compound  space group  system  functional  remark  transition level above valence band (0/-1) [eV]
ErBi2O4Cl  P4/mmm  N on O's site  ML-r2SCAN with HSE06 band edges  further charges may be stable; 4f levels left out  1.34